Learned estimates of DFT results for materials that may not exist (not first-principles results):

[ML-r²SCAN] La₂Ni₂Au in Pmmm, #47: states at Fermi level = 0.80 per eV per atom